Crystal, Space group, Theory, Highest LO phonon frequency at Γ [cm-1]
Ba2 Cs1 O5 U1, "Immm, #71", ML-r2SCAN meta-GGA, 647
Cd1 Mg5 S6, "C2/m, #12", ML-r2SCAN+rVV10, 392
Cs1 Er1 Se6 Zn4, "R-3, #148", ML-r2SCAN+rVV10, 255
Ca1 O6 Pt1 Te1, "P312, #149", ML-r2SCAN meta-GGA, 702
Ba2 Si1 Te4, "P21/m, #11", ML-r2SCAN+rVV10, 370
B1 O3 Rb1 Sr1, "P21/c, #14", ML-r2SCAN meta-GGA, 1359
Al3 Ba3 Nb1 O14 Si2, "P321, #150", ML-r2SCAN meta-GGA, 1043
Ga1 Mn1 O5 V1, "P212121, #19", ML-r2SCAN meta-GGA, 943